Estimates for ideal, clean interfaces

We ran ML-r2SCAN+rVV10 on W(110) on HfSiO4(101) (zircon structure) (remark: this method failed a lab check: a work of adhesion's change between two substrates) and found that its work of separation is 1.67 J m⁻².
We ran ML-r2SCAN+rVV10 on P6$_3$/mmc Ti(0001) covered by R$\bar{3}$c LaCuO$_3$(11$\bar{2}$0) and found that its work of separation is 7.5 J m⁻².
We ran ML-r2SCAN+rVV10 on Pnma SrY$_2$O$_4$(100) covered by P6$_3$/mmc RhTe(10$\bar{1}$1) (remark: this method failed a lab check: work of separation) and found that its work of separation is 0.7 J m⁻².
We ran ML-r2SCAN+rVV10 on La(001) bonded to PdCoO$_2$(01$\bar{1}$2) (remark: this method has passed no lab check, and failed one on pairs that react) and found that its work of separation is 3.14 J m⁻².
When I4$_1$md NbP(001) covered by P6/mmm TiB$_2$(10$\bar{1}$2) is calculated with ML-r2SCAN+rVV10, the work of separation is 3.94 J m⁻².
When Cmcm TlI(001) covered by P6$_3$/mmc BN(0001) is calculated with ML-r2SCAN+rVV10, the work of separation is 0.27 J m⁻².
We ran ML-r2SCAN+rVV10 on TiAl(101) on CaMoO4(001) (scheelite structure) (remark: this method failed a lab check: a work of adhesion's change between two substrates) and found that its work of separation is 2.02 J m⁻².
We ran ML-r2SCAN+rVV10 on Fm$\bar{3}$m SrF$_2$(110) covered by Pnma TiSi(110) (remark: this method failed a lab check: work of separation) and found that its work of separation is 0.87 J m⁻².
We ran ML-r2SCAN+rVV10 on I4$_1$/amd HfSiO$_4$(100) covered by P$\bar{3}$m1 SiTe$_2$(0001) (remark: this method failed a lab check: work of separation) and found that its work of separation is 0.25 J m⁻².
We ran ML-r2SCAN+rVV10 on Cmc2$_1$ BaZnF$_4$(010) covered by Pm$\bar{3}$m LaMg(100) (remark: this method failed a lab check: work of separation) and found that its work of separation is 0.61 J m⁻².
We ran ML-r2SCAN+rVV10 on P63/m Nb3Se4(10-10) on Pm-3m Sr3SnO(100) and found that its work of separation is 1.32 J m⁻².
When Fm$\bar{3}$m BaS(100) covered by Pm$\bar{3}$m PaIr$_3$(100) is calculated with ML-r2SCAN+rVV10 (remark: this method failed a lab check: work of separation), the work of separation is 1.39 J m⁻².